# Neural-network predictions for materials that may not exist (not calculations)

[ML-DFT-r2SCAN] Dy2ErYP4 (P2/m), neutral Er vacancy, Er-rich: E_f = 7.6 eV
[ML-DFT-r2SCAN] hafnium(IV) selenide (HfSe2) (P-3m1), neutral Se-site vacancy, μ_Se at the Se-rich limit: E_f = 3.8 eV
[ML-DFT-r2SCAN] YTaN2 (Pnma), neutral N-site vacancy, μ_N at the N-rich limit: E_f = 3.5 eV
[ML-DFT-r2SCAN] CaLa4Sc3S8 (Cmc21), neutral La vacancy, La-rich: E_f = 1.7 eV
[ML-r2SCAN+U] HgNiSi2O6 (C2/c), neutral O-site vacancy, μ_O at the O-rich limit: E_f = 3.7 eV
[ML-r2SCAN+rVV10] potassium tetrathioantimonate (K3SbS4) (P-421c), neutral S-site vacancy, μ_S at the S-rich limit: E_f = 1.1 eV
[ML-DFT-r2SCAN] In2RuO6 (P42/mnm), neutral O-site vacancy, μ_O at the O-rich limit: E_f = 1.3 eV
[ML-DFT-r2SCAN] Ti6Sn2N (Fm-3m), neutral N-site vacancy, μ_N at the N-rich limit: E_f = 4.0 eV
[ML-r2SCAN+rVV10] silicon monotelluride (SiTe) (R-3m), neutral Si-site vacancy, μ_Si at the Si-rich limit: E_f = 0.2 eV
[ML-r2SCAN+rVV10] Ba4Te3I (I4/mmm), neutral I-site vacancy, μ_I at the I-rich limit: E_f = 3.8 eV
[ML-DFT-r2SCAN] Sb4Nb2O11 (P-1), neutral O vacancy, O-rich: E_f = 3.7 eV
[ML-r2SCAN+rVV10] AsS (Fm-3m), neutral As vacancy, As-rich: E_f = -0.5 eV
[ML-DFT-r2SCAN] Sc5CuTe4 (I4/m), neutral Te vacancy, Te-rich: E_f = 3.9 eV
[ML-DFT-r2SCAN] Bi3In5S12 (C2/m), neutral S vacancy, S-rich: E_f = 1.8 eV
[ML-r2SCAN+U] V3Ni4Mo2W3O18 (Cmm2), neutral O-site vacancy, μ_O at the O-rich limit: E_f = 4.9 eV
[ML-r2SCAN+rVV10] CaNb2S4 (Pbcm), neutral S-site vacancy, μ_S at the S-rich limit: E_f = 4.1 eV
[ML-DFT-r2SCAN] Mn2Pd2S (P-3m1), neutral S-site vacancy, μ_S at the S-rich limit: E_f = 2.5 eV
[ML-DFT-r2SCAN] Na2TaHS9 (C2), neutral Na-site vacancy, μ_Na at the Na-rich limit: E_f = 3.4 eV
[ML-DFT-r2SCAN] YInSe2 (R-3m), neutral Y-site vacancy, μ_Y at the Y-rich limit: E_f = 4.9 eV
[ML-DFT-r2SCAN] Zr8RhTi31N40 (P4/m), neutral N-site vacancy, μ_N at the N-rich limit: E_f = 0.4 eV
[ML-DFT-r2SCAN] K3Au3Tl2 (Cmcm), neutral K-site vacancy, μ_K at the K-rich limit: E_f = 1.2 eV
[ML-DFT-r2SCAN] Ba3YB9O18 (P63/m), neutral Ba vacancy, Ba-rich: E_f = 11.8 eV
[ML-DFT-r2SCAN] LaMnGa5Au4 (I4/mmm), neutral Au-site vacancy, μ_Au at the Au-rich limit: E_f = 1.0 eV
[ML-r2SCAN+rVV10] Li2BeSnSe4 (I-4), neutral Sn vacancy, Sn-rich: E_f = 3.7 eV
[ML-DFT-r2SCAN] lithium nitridoferrate(III) (Li3FeN2) (Cmce), neutral N-site vacancy, μ_N at the N-rich limit: E_f = 3.1 eV
[ML-DFT-HSE06] Ca3AgGaAs2Se2 (P2/m), neutral Se-site vacancy, μ_Se at the Se-rich limit: E_f = 4.5 eV
[ML-r2SCAN+rVV10] Ca6BePo3Te4 (P-42m), neutral Te-site vacancy, μ_Te at the Te-rich limit: E_f = 4.4 eV
[ML-DFT-r2SCAN] ScZrPt4Si2 (Amm2), neutral Si-site vacancy, μ_Si at the Si-rich limit: E_f = 2.5 eV
[ML-r2SCAN+rVV10] Ba2HfSe4 (I4/mmm), neutral Se-site vacancy, μ_Se at the Se-rich limit: E_f = 2.6 eV
[ML-DFT-r2SCAN] SrAu10Al2 (Fmmm), neutral Al vacancy, Al-rich: E_f = 1.2 eV
[ML-DFT-r2SCAN] LuBi3O6 (P21/m), neutral O-site vacancy, μ_O at the O-rich limit: E_f = 3.1 eV
[ML-DFT-r2SCAN] Na4TaNb3O12 (R3), neutral Na-site vacancy, μ_Na at the Na-rich limit: E_f = 5.0 eV